Y₃Nb₂Cu (0001) surface [P3̄m1]; ML-RPBE; energy of oxygen adsorption with the revised Perdew–Burke–Ernzerhof (RPBE) functional -2.81 eV
crystalline Mo₃MgN₄/amorphous hafnium silicate gate stack; ML-r²SCAN (remark: a learned potential made the glass; this method failed a lab check); effective work function 4.00 eV
YAsS₃ [C2/m], S-on-As antisite defect (S_As), under the most favorable growth conditions for the defect; ML-r2SCAN+rVV10 with HSE06 band edges (remark: further charges may be stable); formation energy (EF = Eg/2) 1.13 eV
interface of La₀.₅Bi₀.₅Ga₀.₇₅Sc₀.₂₅O₃ with lead zirconate, strained to K₀.₅Ag₀.₅NbO₃ (001); an ML model of a dielectric-dependent hybrid with spin–orbit coupling (remark: this method failed a lab check); valence band lineup (La₀.₅Bi₀.₅Ga₀.₇₅Sc₀.₂₅O₃ measured from PbZrO₃) -0.21 eV
Pd₀.₄B₀.₀₇N₀.₅₃ glass; ML-r²SCAN (remark: a learned potential made the glass; the modulus is about 15% above a fully relaxed glass's); Young modulus 65 GPa
Ca3GaHgAs2N3 [P1], (010) surface; ML-RPBE; energy of carbon adsorption with the revised Perdew–Burke–Ernzerhof (RPBE) functional 3.60 eV
Ba₃(BO₃)Sb (202̄1) surface [P6₃/mmc], from the bulk band edges; ML-r²SCAN; ionisation energy 2.92 eV
Cu₃Cd/amorphous hafnium oxide gate stack; ML-r²SCAN (remark: a learned potential made the glass); work per unit area to separate the interface without relaxation 0.83 J m⁻²
AgAlTeS [Cc]; ML-HSE; ε_inf 6.24
Zr₈ZnBi₄S₂ [Cmcm]; ML-r²SCAN; plasma frequency ωp 2.21 eV
Cs2PdSi5Se4S8 [I4/mcm], C on S's site; an ML model of the study of a defect (r2SCAN, against HSE06's band edges) (remark: further charges may be stable); mid-gap defect formation energy in the most favourable chemical-potential limit 3.88 eV
Y₄AgGa₃ (001) surface [P4/mmm]; ML-r²SCAN; workfunction 3.89 eV
bilayer OsZr₅; ML-r2SCAN+rVV10 (remark: this method failed a lab check); reversible work of separation per unit interface area 0.388 J m⁻²
interface of In₀.₃₁₂₅Ga₀.₆₈₇₅P with Cd₀.₅Mg₀.₅S₀.₃₁₂₅Se₀.₃₁₂₅Te₀.₃₇₅, strained to InP (001); ML-HSE06 with spin–orbit coupling (remark: this method failed a lab check); conduction band lineup (Cd₀.₅Mg₀.₅S₀.₃₁₂₅Se₀.₃₁₂₅Te₀.₃₇₅ measured from In₀.₃₁₂₅Ga₀.₆₈₇₅P) 0.08 eV
CsSc(AsO₄)F [Pna2₁]; ML-r²SCAN; electron band mass 0.67 m_0
SrCrS₂O₂ [P2₁2₁2₁]; ML-HSE; estimated band gap 2.27 eV